Surrogate-model predictions

With ML-r2SCAN+rVV10, we obtain for the CuPd(110)/NbC(110) interface (remark: this method has passed no lab check, and failed one on pairs that react) a work of separation of 3.7 J/m².
Calculations on Fd-3m ZrMo2(110) on Fm-3m Au(110) with ML-r2SCAN+rVV10 yield a work of separation of 3.8 J/m².
With ML-r2SCAN+rVV10, we obtain for the tetragonal CuAu(101)/cubic BaNbO3(100) interface a work of separation of 1.7 J/m².
With ML-r2SCAN+rVV10, we obtain for the cubic GeTe(100)/rhombohedral Cs2O(10-14) interface a work of separation of 0.4 J/m².